- tetragonal Cu11CoIn4S16 [P-4m2], one cobalt and one copper atom with their lattice sites swapped, charge: 0: ML-r²SCAN+rVV10 swap energy ΔE_swap for two nearby atoms 0.0 eV
- alpha-Co3Sn2, one cobalt and one tin atom with their lattice sites swapped, charge: 0: ML-r²SCAN swap energy ΔE_swap for two nearby atoms 1.5 eV
- tetragonal MnInAlSe4 [I-4], one indium and one manganese atom with their lattice sites swapped, charge: 0: ML-r²SCAN+rVV10 swap energy ΔE_swap for two nearby atoms 0.5 eV
- orthorhombic Li9Mg8Ni2 [Cmmm], one magnesium and one lithium atom with their lattice sites swapped, charge: 0: ML-r²SCAN swap energy ΔE_swap for two nearby atoms 0.0 eV